Predictions of a model fitted to DFT for materials that may not exist (not calculations).

[ML-r2SCAN+rVV10 with HSE06 band edges] Pnma GeS(100) on Pnnm RuAs2(001): valence-band edge of GeS above that of RuAs2 = -0.39 eV
[ML-r2SCAN+rVV10 with HSE06 band edges] I4/mmm Ba3In2O6(001) on F-43m ScAuSn(110): valence-band edge of Ba3In2O6 above that of ScAuSn = -2.52 eV
[ML-r2SCAN+rVV10 with HSE06 band edges] cubic Li2S(111)/tetragonal HfSiO4(101): valence-band edge of Li2S above that of HfSiO4 = 1.83 eV
[ML-r2SCAN+rVV10 with HSE06 band edges] Fm-3m NaCl(100) on Cm ScAl3N4(010) [wurtzite (11-20)]: valence-band edge of NaCl above that of ScAl3N4 = -2.45 eV
[ML-r2SCAN+rVV10 with HSE06 band edges] cubic GaSb(111)A/rhombohedral InGaZnO4(11-20): valence-band edge of GaSb above that of InGaZnO4 = 2.93 eV
[ML-r2SCAN+rVV10 with HSE06 band edges] Fm-3m PbS(111) on Pbam Bi2Al4O9(010): valence-band edge of PbS above that of Bi2Al4O9 = 2.87 eV
[ML-r2SCAN+rVV10 with HSE06 band edges] monoclinic Al2O3(100)/rhombohedral Ba3V2O8(0001): valence-band edge of Al2O3 above that of Ba3V2O8 = -0.27 eV
[ML-r2SCAN+rVV10 with HSE06 band edges] rhombohedral MgAl2Se4(0001)/tetragonal CaWO4(001): valence-band edge of MgAl2Se4 above that of CaWO4 = 3.14 eV
[ML-r2SCAN+rVV10 with HSE06 band edges] orthorhombic AlGaN2(110) [wurtzite (10-10)]/rhombohedral NaInSe2(01-12): valence-band edge of AlGaN2 above that of NaInSe2 = -0.51 eV
[ML-r2SCAN+rVV10 with HSE06 band edges] cubic ZrO2(110)/cubic SiGe(110), coincidence cell 2: valence-band edge of ZrO2 above that of SiGe = -4.10 eV
[ML-r2SCAN+rVV10 with HSE06 band edges] trigonal ZrSe2(0001)/trigonal BaZnO2(0001): valence-band edge of ZrSe2 above that of BaZnO2 = 0.81 eV
[ML-r2SCAN+rVV10 with HSE06 band edges] Pnma BaCl2(100) on P-4m2 CdZnTe2(001) [zincblende (100)]: valence-band edge of BaCl2 above that of CdZnTe2 = -3.37 eV
[ML-r2SCAN+rVV10 with HSE06 band edges] orthorhombic CaZrO3(001)/cubic GaSb(110): valence-band edge of CaZrO3 above that of GaSb = -3.93 eV
[ML-r2SCAN+rVV10 with HSE06 band edges] TiO2(112) [I41/amd]/cubic BaSnO3(100), coincidence cell 3: valence-band edge of TiO2 above that of BaSnO3 = -0.44 eV
[ML-r2SCAN+rVV10 with HSE06 band edges] tetragonal TmOI(001)/trigonal SiO2(10-10) (remark: 4f levels left out): valence-band edge of TmOI above that of SiO2 = 2.63 eV
[ML-r2SCAN+rVV10 with HSE06 band edges] Fm-3m RbI(110) on P63mc CdSe(11-20): valence-band edge of RbI above that of CdSe = -0.92 eV
[ML-r2SCAN+rVV10 with HSE06 band edges] R-3m CdCl2(0001) on I41/a BaMoO4(001), fit 2: valence-band edge of CdCl2 above that of BaMoO4 = -0.89 eV
[ML-r2SCAN+rVV10 with HSE06 band edges] cubic BaF2(111)/tetragonal InGaP2(112) [zincblende (110)], coincidence cell 3: valence-band edge of BaF2 above that of InGaP2 = -5.13 eV
[ML-r2SCAN+rVV10 with HSE06 band edges] P63mc InN(10-10) on P63/mmc WS2(0001): valence-band edge of InN above that of WS2 = -0.17 eV
[ML-r2SCAN+rVV10 with HSE06 band edges] orthorhombic AgCd2GaS4(010)/rhombohedral KYS2(0001): valence-band edge of AgCd2GaS4 above that of KYS2 = -2.21 eV
[ML-r2SCAN+rVV10 with HSE06 band edges] R-3m CdCN2(01-12) on I41/a CaZnF4(112): valence-band edge of CdCN2 above that of CaZnF4 = 3.96 eV
[ML-r2SCAN+rVV10 with HSE06 band edges] cubic NaCl(100)/orthorhombic Ag2SiO3(001): valence-band edge of NaCl above that of Ag2SiO3 = -1.94 eV
[ML-r2SCAN+rVV10 with HSE06 band edges] cubic LiF(100)/orthorhombic Bi2SiO5(100): valence-band edge of LiF above that of Bi2SiO5 = -2.25 eV
[ML-r2SCAN+rVV10 with HSE06 band edges] I41/amd YPO4(100) on R-3m NaYS2(10-11), fit 3: valence-band edge of YPO4 above that of NaYS2 = -2.67 eV